These calculated values have been blurred a little, so none is exact

Compound & Symmetry & Case & Functional & Remark & Result \\
\hline
zinc-blende gallium(III) arsenide & F$\bar{4}$3m, no. 216 & $\mathrm{Vac_{As}}$–$\mathrm{Ga_{As}}$ pair & approximate HSE06 & Ga_As–v_As can rearrange into a lower defect; v_As can rearrange into a lower defect & pair binding energy for $\mathrm{Ga_{As}}$ (q = 0) + $\mathrm{Vac_{As}}$ (q = +1) ⇌ ($\mathrm{Ga_{As}}$–$\mathrm{Vac_{As}}$) (q = +1) (positive means attraction) 0.72 eV \\
alpha-quartz germanium oxide & - & $\mathrm{H_{i}}$–$\mathrm{Vac_{O}}$ pair & approximate HSE06 & - & pair binding energy for $\mathrm{Vac_{O}}$ (q = 0) + $\mathrm{H_{i}}$ (q = +1) ⇌ ($\mathrm{Vac_{O}}$–$\mathrm{H_{i}}$) (q = +1) (positive means attraction) 0.62 eV \\
2H-tungsten(IV) selenide & P6$_{3}$/mmc, no. 194 & $\mathrm{Vac_{W}}$–$\mathrm{Re_{W}}$ pair & approximate HSE06 & at or just beyond a band edge in HSE06 & (+1/0) defect level above the top of the valence band -0.49 eV \\
diamond cubic Si & Fd-3m & S on Si's site next to interstitial Ni & approximate HSE06 & - & pair binding energy for neutral defects (positive means attraction) 0.6 eV \\
hafnium zirconate & Pc, no. 7 & $\mathrm{Ta_{Hf}}$–$\mathrm{Si_{Hf}}$ pair, ordered arrangement of the alloy atoms & approximate HSE06 & - & (+2/+1) defect level above the top of the valence band 0.67 eV \\
α-aluminium oxide & - & $\mathrm{Ge_{Al}}$–$\mathrm{C_{Al}}$ pair & approximate HSE06 & C_Al–Ge_Al(-2) has rearranged away from the named sites; the host may rearrange around C_Al–Ge_Al(-2) & (0/−2) defect level above the top of the valence band 5.38 eV \\
cubic diamond (carbon) & - & $\mathrm{Vac_{C}}$–$\mathrm{Si_{C}}$ pair & approximate HSE06 & - & (+1/0) defect level above the top of the valence band 0.13 eV \\
alpha-quartz SiO2 & P3221 & Hf on Si's site next to interstitial Na & approximate HSE06 & the host may rearrange around Hf_Si–Na_i(-1); the host may rearrange around Na_i(-1) & pair binding energy for E$_{F}$ at the CBM (positive means attraction) 0.4 eV \\
hexagonal gallium(III) nitride & - & $\mathrm{F_{i}}$–$\mathrm{Ca_{Ga}}$ pair & approximate HSE06 & Ca_Ga–F_i(0) can rearrange into a lower defect; Ca_Ga–F_i can rearrange into a lower defect; F_i can rearrange into a lower defect & pair binding energy for $\mathrm{Ca_{Ga}}$ (q = -1) + $\mathrm{F_{i}}$ (q = +1) ⇌ ($\mathrm{Ca_{Ga}}$–$\mathrm{F_{i}}$) (q = 0) (positive means attraction) 0.93 eV \\
Cu2O & Pn-3m & H migration by the interstitial mechanism, cuprite, charge +1 & approximate r²SCAN & - & migration energy (E$_{m}$) for three-dimensional transport 0.12 eV \\
HfO2 & Pca21 & Al on Hf's site next to a vacancy of O & approximate HSE06 & - & (+2/+1) defect level above the top of the valence band 0.47 eV \\
platinum & Fm$\bar{3}$m, no. 225 & vacancy-mediated Ni diffusion on the Pt sublattice, fcc & approximate r²SCAN & - & migration energy (E$_{m}$) for three-dimensional transport 1.3 eV \\